Predictions of a model fitted to DFT for real and hypothetical materials (not calculations).

When Sr4Y3ZnNi4O15 [P4/mmm] is calculated with ML-DFT (r2SCAN), the estimated band gap E<sub>g</sub> is 0.00 eV.

We ran ML-DFT (r2SCAN) on a-SiO<sub>2</sub>/(Be,Mo)O<sub>x</sub>/a-HfO<sub>2</sub> (Be:Mo = 75:25 in the interlayer) (remark: a learned potential made the glass; this method failed a lab check; the HfO2 is largely crystalline) and found that its ΔV<sub>th</sub> is 0.077 V.

When Ti<sub>3</sub>Sn<sub>2</sub>O<sub>8</sub> [C2/m] is calculated with ML-r2SCAN+rVV10, the static ε<sub>r</sub> is 60.1.

We ran ML-DFT (r2SCAN) on MoTi<sub>3</sub>Si<sub>3</sub> [C2/m] and found that its formation enthalpy is -0.73 eV/atom.

When F-43m YNiBi (100) contacted by Fm-3m aluminum (110) is calculated with ML-r2SCAN+rVV10 with HSE06 band edges (remark: this method failed a lab check), the Schottky barrier height for electrons is 0.15 eV.

When P6<sub>3</sub>/mmc boron nitride (0001) contacted by Im-3m vanadium (100) is calculated with ML-r2SCAN+rVV10 with HSE06 band edges (remark: this method failed a lab check), the Schottky barrier height for electrons is 1.93 eV.

We ran ML-r2SCAN+rVV10 on a-Nb<sub>0.83</sub>Ta<sub>0.17</sub>O<sub>2.5</sub> (remark: a learned potential made the glass) and found that its modulus of elasticity is 68 GPa.

When the (110) facet of IrBaH<sub>5</sub> [Pna2<sub>1</sub>] (from the bulk band edges) is calculated with ML-hybrid DFT (HSE06), the valence band maximum below the vacuum level is 5.26 eV.

When the (21-31) facet of CaCs<sub>16</sub>Si<sub>3</sub>At<sub>6</sub>I<sub>9</sub> [R3] is calculated with ML-r2SCAN+rVV10, the E<sub>surf</sub> is 0.21 J/m^2.

We ran ML-hybrid DFT (HSE06) on Sn on Na's site in Na2CoSnTeSe3 [P6322] (remark: further charges may be stable) and found that its donor level (+/0) above E<sub>v</sub> is 1.24 eV.

When a substitutional C impurity at the O site in Bi<sub>2</sub>Zr<sub>4</sub>O<sub>11</sub> [P2<sub>1</sub>/c] (optimal growth conditions for forming the defect) is calculated with ML-r2SCAN with HSE06 band edges (remark: further charges may be stable), the formation energy ΔE<sub>f</sub> with the Fermi level at the center of the bandgap is 4.83 eV.

We ran ML-DFT (r2SCAN) on ZnMg<sub>2</sub>N<sub>2</sub> [C2/m] and found that its G is 45.5 GPa.